Estimates, from a fitted model

Each compound, then its ML-estimated band gap [electron volts]
PtHg2Se4: 1.1
ZnTbRbTe3: 1.7
Ca4Sb6O13: 3.2
SnMg9Cd3Te14: 2.0
TbGaGd4S9: 2.5
Mn0.24Hg0.76GeN2: 1.8
KRb2I3 [Pnma]: 5.6
PdRb2Se6P2: 1.7